Machine-learning estimates, not calculations

cubic SrTe (100) covered by cubic HfN (100)
functional: surrogate r2SCAN+rVV10
remark: this method failed a lab check: work of separation
work of separation: 0.7 J/m²

hexagonal MoN (11-20) covered by trigonal NiTe2 (0001)
functional: surrogate r2SCAN+rVV10
work of separation: 1.5 J/m²